Within ML-r2SCAN with HSE06 band edges, the TaC/β-Ga2O3(100) interface (remark: this method failed a lab check) is found to have an n-type Schottky barrier height of 0.04 eV.
the NiZn/Ge(111) interface was studied in ML-r2SCAN with HSE06 band edges (remark: this method failed a lab check), where its n-type Schottky barrier height equals 0.57 eV.
the Ni2B/Si(111) interface, with interfacial Te was studied in ML-r2SCAN with HSE06 band edges (remark: this method failed a lab check), where its n-type Schottky barrier height equals 0.29 eV.
the MgAu/CdZnTe2(110) interface was studied in ML-r2SCAN with HSE06 band edges (remark: this method failed a lab check), where its n-type Schottky barrier height equals 0.52 eV.
the TaSi2/F-terminated diamond(111) interface was studied in ML-r2SCAN with HSE06 band edges (remark: this method failed a lab check), where its n-type Schottky barrier height equals 0.85 eV.
Within ML-r2SCAN with HSE06 band edges, the RuZn3/AlN(000-1) interface (remark: this method failed a lab check) is found to have an n-type Schottky barrier height of 3.23 eV.
Within ML-r2SCAN with HSE06 band edges, the Nb3Au2/N-terminated diamond(111) interface (remark: this method failed a lab check) is found to have an n-type Schottky barrier height of 1.01 eV.
Within ML-r2SCAN with HSE06 band edges, the LaSe/3C-SiC(100) interface (remark: this method failed a lab check) is found to have an n-type Schottky barrier height of 0.71 eV.
Within ML-r2SCAN with HSE06 band edges, WB2 on BAs(110) (remark: this method failed a lab check) is found to have an n-type Schottky barrier height of 1.34 eV.
the Nb3Ga2/Si(100) interface, with interfacial N was studied in ML-r2SCAN with HSE06 band edges (remark: this method failed a lab check), where its n-type Schottky barrier height equals 0.36 eV.
the LaSe/GaN(000-1) interface was studied in ML-r2SCAN with HSE06 band edges (remark: this method failed a lab check), where its n-type Schottky barrier height equals 1.50 eV.
the Nb3Ir/In2AsP(110) interface was studied in ML-r2SCAN with HSE06 band edges (remark: this method failed a lab check), where its n-type Schottky barrier height equals -0.06 eV.